Values estimated by a neural network for real and hypothetical materials (not first-principles results):

ML-r2SCAN+rVV10 run on Pb(001) on Pd2Si(11−21) (Fe2P structure) (remark: this method failed a lab check) finished: ideal work of separation (W_sep) = 1.55 J/m²
ML-r2SCAN+rVV10 run on RuAl(110) on GaN(11−20) (wurtzite structure) (remark: this method failed a lab check) finished: ideal work of separation (W_sep) = 2.30 J/m²
ML-r2SCAN+rVV10 run on CuZn(110) on ZrO2(100) (polar orthorhombic hafnia structure) (remark: this method failed a lab check) finished: ideal work of separation (W_sep) = 0.85 J/m²
ML-r2SCAN+rVV10 run on C-terminated Ti3AlC (001)–Sn (100) interface (remark: this method failed a lab check) finished: ideal work of separation (W_sep) = 1.85 J/m²
ML-r2SCAN+rVV10 run on TiAl-terminated Ti3AlN (111)–Pt (111) interface (remark: this method failed a lab check) finished: ideal work of separation (W_sep) = 6.02 J/m²
ML-r2SCAN+rVV10 run on diamond-type C (111)–Mo (110) interface (remark: this method failed a lab check) finished: ideal work of separation (W_sep) = 2.91 J/m²
ML-r2SCAN+rVV10 run on Sr2TiO4 (001)–Au (111) interface (remark: this method failed a lab check) finished: ideal work of separation (W_sep) = 0.82 J/m²
ML-r2SCAN+rVV10 run on polar orthorhombic hafnia-type HfO2 (100)–Al3Sc (111) interface (remark: this method failed a lab check) finished: ideal work of separation (W_sep) = 1.43 J/m²
ML-r2SCAN+rVV10 run on Li(110) on Ta-ended Ta2N(0001) (ε-Fe2N structure) (remark: this method failed a lab check) finished: ideal work of separation (W_sep) = 2.40 J/m²
ML-r2SCAN+rVV10 run on Cu(111) on HfSiO4(101) (zircon structure) (remark: this method failed a lab check) finished: ideal work of separation (W_sep) = 1.09 J/m²
ML-r2SCAN+rVV10 run on B-terminated TiB2 (0001)–Pt3Sn (111) interface (remark: this method failed a lab check) finished: ideal work of separation (W_sep) = 3.44 J/m²
ML-r2SCAN+rVV10 run on CoSi2 (110)–Ir (111) interface (remark: this method failed a lab check) finished: ideal work of separation (W_sep) = 4.69 J/m²